Neural-network predictions for known or invented materials (not simulated directly)

SrVGa3Bi5O15 in P-1 was studied in ML-PBEsol+U, where its static dielectric constant equals 42.8.
the junction between Ge and GaAs0.8125P0.1875 (substrate: Si0.5Ge0.5(001)) was studied in ML-HSE06 with spin–orbit coupling (remark: this method failed a lab check), where its electron barrier from the first layer into the second equals 0.05 eV.
Within ML-r2SCAN with HSE06 band edges, P on Si's site in SiO2 in Cc (remark: further charges may be stable) is found to have a transition level above valence band (0/-1) of 6.03 eV.
a (11-1)-oriented Mg2 O9 Sn2 surface in #15 (from the bulk band edges) was studied in ML-HSE06 hybrid DFT, where its ionization energy equals 7.73 eV.
amorphous Si84Ta16 oxynitride with 33% N was studied in ML-r2SCAN+rVV10 (remark: a learned potential made the glass), where its Young's modulus equals 117 GPa.
Within ML-r2SCAN, quasi-harmonic to first order, Ga12 Pt1 Y4 in #229 is found to have a mean linear thermal expansion at 300 K by r2SCAN of 14.9 10⁻⁶/K.
Ge4Si8As15Te73 glass was studied in ML-r2SCAN+D3 (remark: a learned potential made the glass), where its formation energy equals 0.09 eV/atom.
Within ML-r2SCAN meta-GGA, SnWO4 in P21/c (at 300 K) is found to have an isotopically pure lattice thermal conductivity of 1.54 W/(m K).
Si0.74Mg0.16La0.1O1.51N0.187 glass was studied in an ML model of a learned potential, where its density equals 2.92 g/cm³.
a (110)-oriented Au2 Pt1 Y2 surface in #71 was studied in ML-r2SCAN meta-GGA, where its surface energy equals 1.10 J/m2.
the Ta3B2(110) (P4/mbm)/KPrS2(0001) (R-3m) interface was studied in ML-r2SCAN+rVV10 (remark: this method failed a lab check), where its work of separation equals 0.42 J/m².
Within ML-r2SCAN meta-GGA, Ir2 Pd1 Sn3 Sr2 in #8 is found to have a plasma frequency of 3.90 eV.